Machine-learning estimates, not calculations

Formula; Space group; System; Theory; Remark; Energy of the -1/-2 transition above the valence band top [eV]
4H-SiC; P63mc; first-neighbour pair formed by the Sc-on-Si substitution and N at an interstitial site; estimated HSE06; shallow levels aren't counted; 2.47